# Predictions of a model fitted to DFT (not first-principles results)

Compound & Space group & Method & Surface energy [J/m2] \\
\hline
orthorhombic CaZr₄Ni₅(010) surface & Immm & ML-r²SCAN & 1.33 \\